A fitted model's guesses for possibly hypothetical materials (not first-principles results)

crystal, space group, case, functional, remark, result
Ta4VSi2, "Pnnm, orthorhombic", (010) slab, ML-r2SCAN, -, surface energy σ 2.74 J/m2
Mg4BaO8, "R-3m, rhombohedral", (0001) slab, ML-r2SCAN, -, IP 2.42 eV
Ru3Mg2ThHfCa5, "P2/m, monoclinic", -, ML-r2SCAN, -, formation energy -0.15 eV per atom
ZnCs2Si, "Cmcm, orthorhombic", -, ML-r2SCAN, -, shear modulus 7.0 GPa
Pt3Ir2Se5S5, "P-4m2, tetragonal", -, ML-HSE06, -, estimated band gap 0.53 eV
Ni2Te4P2RhSe4S2, "R3m, rhombohedral", -, ML-r2SCAN+rVV10, -, bare plasma frequency ωpl 1.80 eV
FPdAu3, Pmn21, -, ML-r2SCAN+rVV10, -, bare plasma frequency ωpl 4.37 eV
CdGa4P4Se, R3m, P vacancy, ML-HSE06, further charges may be stable, (0/-1) charge transition level above the VBM 1.24 eV
La in Ag at 650 K, -, -, ML-r2SCAN, -, ΔG_seg (bulk → GB) -0.92 eV
Al22B19Cr8P51 glass, -, -, ML-r2SCAN, a learned potential made the glass, per-atom formation energy -0.24 eV per atom
As22Ge19Se59 glass, -, -, ML-r2SCAN+rVV10, a learned potential made the glass, mass density ρm 4.25 g/cm^3
LaNi2Bi3, Pmc21, -, ML-r2SCAN, -, estimated band gap 0.00 eV